Calculated results with some random noise added

{"formula": "monoclinic HfO2", "case": "Y_Hf-V_O pair", "xc": "approximate HSE06", "(-1/-2) level measured from the valence band maximum [eV]": 5.31}
{"formula": "Hf0.5Zr0.5O2 in hafnia's polar orthorhombic form, with Hf and Zr in alternate (001) planes", "case": "titanium in place of one hafnium atom", "xc": "approximate HSE06", "transition level above valence band (0/-1) [eV]": 3.63}